LaPd3Si (P4mm) by ML-r²SCAN → elastic constant C<sub>44</sub> 39.7 GPa
Co<sub>3</sub>Sn<sub>4</sub> (C2/m, #12) by ML-r²SCAN → elastic constant C<sub>44</sub> 56.8 GPa
NiAu2Ge4 (R-3m) by ML-r²SCAN → elastic constant C<sub>44</sub> 22.4 GPa
NiO<sub>12</sub>Si<sub>4</sub>Zr<sub>2</sub> (P1, #1) by ML-r²SCAN+U → elastic constant C<sub>44</sub> 57.5 GPa
SrZrGeO6 (P-31c) by ML-r²SCAN → elastic constant C<sub>44</sub> 37.1 GPa
Co<sub>2</sub>S<sub>4</sub>Te (Fd-3m, #227) by ML-r²SCAN → elastic constant C<sub>44</sub> 29.2 GPa
LiMgN<sub>3</sub>SiSr (C2/m, #12) by ML-r²SCAN → elastic constant C<sub>44</sub> 62.1 GPa
HfN<sub>4</sub>Sc<sub>2</sub> (R3m, #160) by ML-r²SCAN → elastic constant C<sub>44</sub> 72.4 GPa
BiCo<sub>4</sub>Ti<sub>5</sub> (P4/mmm, #123) by ML-r²SCAN → elastic constant C<sub>44</sub> 57.3 GPa
Ga<sub>3</sub>IrNbRuY<sub>4</sub>Zn (P-6m2, #187) by ML-r²SCAN → elastic constant C<sub>44</sub> 53.9 GPa
Au<sub>12</sub>O<sub>10</sub>S<sub>5</sub>Se<sub>3</sub> (P-6, #174) by ML-r²SCAN → elastic constant C<sub>44</sub> 11.5 GPa
Bi<sub>2</sub>O<sub>16</sub>Os<sub>2</sub>Sb<sub>5</sub>Sr<sub>7</sub> (I4/mmm, #139) by ML-r²SCAN+rVV10 → elastic constant C<sub>44</sub> 26.3 GPa